Properties predicted by machine learning for known or invented materials:

crystal & functional & remark & Young's modulus [GPa] \\
\hline
a-Hf0.54Ti0.43Ta0.03O2.02 & ML-r2SCAN+rVV10 & a learned potential made the glass & 136 \\
amorphous aluminum silicon boron oxynitride (Al0.52Si0.43B0.05O0.77N0.63) & ML-r2SCAN+rVV10 & a learned potential made the glass & 173 \\
Zr0.67Ni0.26Ti0.07 metallic glass & ML-r²SCAN & a learned potential made the glass; the modulus is about 15% above a fully relaxed glass's & 71 \\
a-S0.82Ti0.12As0.06 & ML-r2SCAN+rVV10 & a learned potential made the glass & 15.2 \\